Estimated by a model fitted to DFT

At the ML-predicted r2SCAN+rVV10 level, a Zr<sub>3</sub>AlN(001)/CsBr(110) stack (remark: this method failed a lab check: work of separation) shows an interfacial work of separation of 0.77 J/m2.